Approximate values: calculated results with some random noise added.

The pairing energy (N$_\text{O}^{4+}$ + H$_\text{i}^{+}$ -> (N$_\text{O}$–H$_\text{i}$)$^{5+}$, energy released on pairing) for the complex formed by a H interstitial and a N-for-O substitution in cubic yttria (remark: the host may rearrange around N_O–H_i(+5); N_O–H_i(+5) may not be converged), according to approximate HSE, is -1.10 eV.
In this work, the pairing energy (Fermi level at the valence band maximum, energy released on pairing) for the complex formed by a B-for-Si substitution and an Al-for-Si substitution in 4H-silicon carbide at the approximate HSE level is 0.5 eV.
In the approximate HSE description of the complex formed by a K interstitial and a Hf-for-Si substitution in low quartz (silicon dioxide) (remark: the host may rearrange around Hf_Si–K_i(-1); the host may rearrange around K_i(-1)), the pairing energy (Hf$_\text{Si}^{0}$ + K$_\text{i}^{-}$ -> (Hf$_\text{Si}$–K$_\text{i}$)$^{-}$, energy released on pairing) is about 0.70 eV.
The approximate HSE number for the pairing energy (Fermi level at the valence band maximum, energy released on pairing) of the complex formed by a H interstitial and a N-site vacancy in β-silicon nitride (P6$_3$/m, no. 176) is about -0.65 eV.
The value we adopt for the approximate HSE pairing energy (Fermi level in the middle of the gap, energy released on pairing) of F on O's site next to Zr on Hf's site in HfO2 (Pca21) is about -0.04 eV.
For the pairing energy (F$_\text{O}^{0}$ + La$_\text{Hf}^{-}$ -> (F$_\text{O}$–La$_\text{Hf}$)$^{-}$, energy released on pairing) for the complex formed by a La-for-Hf substitution and a F-for-O substitution in ordered Hf$_{0.5}$Zr$_{0.5}$O$_2$ (Pc, no. 7, an ordered alloy), the approximate PBE0 value is about 0.14 eV.
As for the complex formed by a Sn-for-Hf substitution and an In-for-Hf substitution in m-hafnia, the pairing energy (In$_\text{Hf}^{0}$ + Sn$_\text{Hf}^{0}$ -> (In$_\text{Hf}$–Sn$_\text{Hf}$)$^{0}$, energy released on pairing) with approximate PBE0 comes out at about -0.03 eV.
Our approximate HSE estimate of the pairing energy (Fermi level at the conduction band minimum, energy released on pairing) for the complex formed by a N-for-O substitution and a N-for-O substitution in cassiterite (stannic oxide) is -0.43 eV.
Approximate HSE puts the pairing energy (Ca$_\text{Zr}^{0}$ + Ca$_\text{Zr}^{0}$ + h⁺ -> (Ca$_\text{Zr}$–Ca$_\text{Zr}$)$^{+}$, energy released on pairing) for Ca on Zr's site next to Ca on Zr's site in monoclinic ZrO2 (P21/c) (remark: the host may rearrange around Ca_Zr–Ca_Zr(+1); a lower state of Ca_Zr–Ca_Zr(+1) may be missing; the host may rearrange around Ca_Zr(0)) at about 0.73 eV.
The approximate PBE0 functional places the pairing energy (La$_\text{Al}^{0}$ + Mg$_\text{Al}^{-}$ -> (La$_\text{Al}$–Mg$_\text{Al}$)$^{-}$, energy released on pairing) for the complex formed by a Mg-for-Al substitution and a La-for-Al substitution in alpha-aluminum oxide (R$\bar{3}$c, no. 167) at about 0.2 eV.
Note on the complex formed by a Si-for-Al substitution and a N-for-O substitution in alpha-aluminum oxide (R$\bar{3}$c, no. 167): pairing energy (N$_\text{O}^{0}$ + Si$_\text{Al}^{+}$ -> (N$_\text{O}$–Si$_\text{Al}$)$^{+}$, energy released on pairing) with approximate HSE is 0.0 eV.
